O3 Si1 Zn2 (#65) was studied in ML-r2SCAN, where its Fermi-level density of states equals 0.0636 per eV per atom.